Estimated by a model fitted to DFT

Pm-3m NbRh3(100) on P63/mmc VP(10-10) by ML-estimated r2SCAN+rVV10 -> work of interfacial separation 4.14 J m⁻²
cubic YPt3(100)/rhombohedral KLaO2(10-14) interface by ML-estimated r2SCAN+rVV10 (remark: this method failed a lab check: work of separation) -> work of interfacial separation 1.11 J m⁻²
tetragonal CuMnAs(001)/cubic Nb3Sn(111) interface by ML-estimated r2SCAN+rVV10 -> work of interfacial separation 3.45 J m⁻²
Pm-3m RuAl(100) on P21/m Nb2Se3(10-1) by ML-estimated r2SCAN+rVV10 -> work of interfacial separation 2.53 J m⁻²